Zn2Ga2Sn [I4/mmm]
functional: ML-r2SCAN
stiffness matrix element C13: 47 GPa

Li2CdGeS4 [Ama2]
functional: ML-r2SCAN
longitudinal e_max: 0.28 C m⁻²

nitronium hexafluoroarsenate [Cmmm]
functional: ML-r2SCAN+rVV10 shifted to the HSE06 gap
Δn (long-wavelength limit): 0.124

Ba3CoTi2O9 [Cmcm], (110) surface plane
functional: ML-r2SCAN+U
predicted band gap at the surface: 1.29 eV

Pnma PdSi(011) on R3c LaFeO3(11-20)
functional: ML-r2SCAN+rVV10
shortest film–substrate distance: 1.60 Å

NiCa4 [R-3m]
functional: ML-r2SCAN
d(log moment)/d(log volume): 0.18

CrSb2O5N [Pc]
functional: ML-r2SCAN+U
predicted band gap in the presence of spin-orbit coupling: 1.58 eV

hexagonal BN(0001) on top of rhombohedral Al2O3(0001)
functional: ML-r2SCAN+rVV10
interface dipole potential: -0.89 eV

Ge(111)/OsB2 interface
functional: ML-r2SCAN with HSE06 band edges
remark: this method failed a lab check
p-SBH: 0.04 eV

CaBi2O6 [P-31m], T = 300 K
functional: ML-r2SCAN
isochoric volumetric heat capacity: 2.24 MJ/(m³ K)

InHfSbO6 [P4_2nm]
functional: ML-r2SCAN with spin–orbit coupling
spin splitting of the valence band: 0.00 meV

Na3TaNp2Te6 [C2/m]
functional: ML-r2SCAN+rVV10
current spin polarization: 96 %